ML estimates

[ML-r²SCAN+rVV10] single-layer GaS supported on AuIn2(111): unrelaxed work of separation W_sep = 0.3 J/m2
[ML-r²SCAN+rVV10] single-layer PtTe2 supported on TaSe2: unrelaxed work of separation W_sep = 0.3 J/m2
[ML-r²SCAN+rVV10] single-layer α-In2Se3 (octahedral In down) supported on Cu(100): unrelaxed work of separation W_sep = 1.6 J/m2
[ML-r²SCAN+rVV10] single-layer GaSe supported on V(110): unrelaxed work of separation W_sep = 3.7 J/m2
[ML-r²SCAN+rVV10] single-layer Sb2Te3 supported on Nb(110): unrelaxed work of separation W_sep = 3.7 J/m2
[ML-r²SCAN+rVV10] single-layer ZrS3 supported on Os(10-10): unrelaxed work of separation W_sep = 4.1 J/m2
[ML-r²SCAN+rVV10] single-layer WS2 supported on Ta(100): unrelaxed work of separation W_sep = 2.1 J/m2
[ML-r²SCAN+rVV10] monolayer MoSi2N4 on V(110): unrelaxed work of separation W_sep = 1.1 J/m2
[ML-r²SCAN+rVV10] monolayer Bi2Se3 on Al(110): unrelaxed work of separation W_sep = 1.1 J/m2
[ML-r²SCAN+rVV10] monolayer h-BN on HfSiS: unrelaxed work of separation W_sep = 0.3 J/m2
[ML-r²SCAN+rVV10] single-layer GaTe supported on MoSi2(110): unrelaxed work of separation W_sep = 0.8 J/m2
[ML-r²SCAN+rVV10] single-layer SnSe supported on Sn(100): unrelaxed work of separation W_sep = 0.6 J/m2
[ML-r²SCAN+rVV10] monolayer WS2 on Rh(111): unrelaxed work of separation W_sep = 1.4 J/m2
[ML-r²SCAN+rVV10] single-layer WSSe (S side down) supported on PtTe: unrelaxed work of separation W_sep = 0.3 J/m2
[ML-r²SCAN+rVV10] monolayer GeS on NiSi2(111): unrelaxed work of separation W_sep = 1.1 J/m2
[ML-r²SCAN+rVV10] single-layer PdSe2 supported on ZrC(100): unrelaxed work of separation W_sep = 1.3 J/m2
[ML-r²SCAN+rVV10] monolayer MoTe2 on Rh(100): unrelaxed work of separation W_sep = 1.8 J/m2
[ML-r²SCAN+rVV10] monolayer SnSe2 on Pd(111): unrelaxed work of separation W_sep = 2.0 J/m2
[ML-r²SCAN+rVV10] monolayer MoSi2N4 on Pt(111): unrelaxed work of separation W_sep = 0.5 J/m2
[ML-r²SCAN+rVV10] monolayer BiOCl on Pd(111): unrelaxed work of separation W_sep = 0.6 J/m2
[ML-r²SCAN+rVV10] single-layer phosphorene supported on Y(10-10): unrelaxed work of separation W_sep = 4.5 J/m2
[ML-r²SCAN+rVV10] single-layer MoSSe (S side down) supported on Pb(110): unrelaxed work of separation W_sep = 0.5 J/m2
[ML-r²SCAN+rVV10] single-layer MoSSe (Se side down) supported on TiSe2: unrelaxed work of separation W_sep = 0.3 J/m2
[ML-r²SCAN+rVV10] single-layer h-BN supported on Fe(100): unrelaxed work of separation W_sep = 0.8 J/m2